# Properties predicted by machine learning for possibly hypothetical materials

ML-r2SCAN+U run on Ca2RhRuO6 (P2_1/c), 300 K finished: median phonon mean free path for heat conduction = 33.1 nm
ML-r2SCAN+U run on MoSbO5 (C2/c), at 300 K finished: median phonon mean free path for heat conduction = 33.0 nm